Surrogate-model predictions

P213 PdGa(110) on P4mm PbTiO3(210) by ML-estimated r2SCAN+rVV10 (remark: this method failed a lab check: work of separation) → work of separation (WoS) 1.24 J/m2
I-4 Ti3Ge(110) on I-43m Pd16S7(110) by ML-estimated r2SCAN+rVV10 → work of separation (WoS) 3.82 J/m2
RuO2 (110)/hexagonal MoTe2 (0001) stack by ML-estimated r2SCAN+rVV10 (remark: this method failed a lab check: work of separation) → work of separation (WoS) 0.52 J/m2
I4/mcm Co2B(110) on Pm-3n V3Sb(100) by ML-estimated r2SCAN+rVV10 → work of separation (WoS) 5.02 J/m2
NbPd3 (112)/tetragonal PbTiO3 (100) stack by ML-estimated r2SCAN+rVV10 (remark: this method failed a lab check: work of separation) → work of separation (WoS) 1.71 J/m2
ZrSiS (001)/tetragonal YSi2 (101) stack by ML-estimated r2SCAN+rVV10 → work of separation (WoS) 0.95 J/m2
Ta2Se3 (10-1)/SrZn2P2 (0001) stack by ML-estimated r2SCAN+rVV10 (remark: this method failed a lab check: work of separation) → work of separation (WoS) 0.45 J/m2
HfW2 (111)/Ni3C (10-14) stack by ML-estimated r2SCAN+rVV10 → work of separation (WoS) 5.58 J/m2
BaMoO3 (110)/InTe (100) stack by ML-estimated r2SCAN+rVV10 → work of separation (WoS) 0.83 J/m2
PtGe2 (101)/Tm (10-11) stack by ML-estimated r2SCAN+rVV10 → work of separation (WoS) 3.53 J/m2
FePt (101)/Ba3SnO (110) stack by ML-estimated r2SCAN+rVV10 → work of separation (WoS) 1.13 J/m2
ZrN (110) (rock salt type)/Au (111) interface by ML-estimated r2SCAN+rVV10 (remark: this method has passed no lab check, and failed one on pairs that react) → interfacial cleavage energy 2.88 J/m2
Pm-3m TiRe(110) on Im-3m Mo(110) by ML-estimated r2SCAN+rVV10 → work of separation (WoS) 6.81 J/m2
Pm-3m Fe4N(110) on F-43m AgI(110) by ML-estimated r2SCAN+rVV10 (remark: this method failed a lab check: work of separation) → work of separation (WoS) 1.38 J/m2
HfN (100)/hexagonal C (0001) stack by ML-estimated r2SCAN+rVV10 → work of separation (WoS) 0.77 J/m2
Zr3GeO8 (101)/Ca2GeO4 (010) stack by ML-estimated r2SCAN+rVV10 → work of separation (WoS) 2.17 J/m2
YAlO3 (100) (orthorhombic perovskite type)/Sc (0001) interface by ML-estimated r2SCAN+rVV10 (remark: this method failed a lab check: a work of adhesion's change between two substrates) → interfacial cleavage energy 2.26 J/m2
VN (100)/Nb2B3 (010) stack by ML-estimated r2SCAN+rVV10 → work of separation (WoS) 3.03 J/m2
KTbS2 (0001)/Rb2PtCl6 (110) stack by ML-estimated r2SCAN+rVV10 → work of separation (WoS) 0.3 J/m2
PrCd (111)/Ti2AlN (0001) stack by ML-estimated r2SCAN+rVV10 → work of separation (WoS) 2.71 J/m2
Fm-3m DyH2(110) on F-43m SiC(110) by ML-estimated r2SCAN+rVV10 (remark: this method failed a lab check: work of separation) → work of separation (WoS) 2.4 J/m2
SrMoO3 (110) (cubic perovskite type)/Ce (001) interface by ML-estimated r2SCAN+rVV10 (remark: this method has passed no lab check, and failed one on pairs that react) → interfacial cleavage energy 2.89 J/m2
Nb3Al2C (100)/PdGa (100) stack by ML-estimated r2SCAN+rVV10 → work of separation (WoS) 3.32 J/m2
SrPd5 (11-21)/ZrTe3 (001) stack by ML-estimated r2SCAN+rVV10 → work of separation (WoS) 1.56 J/m2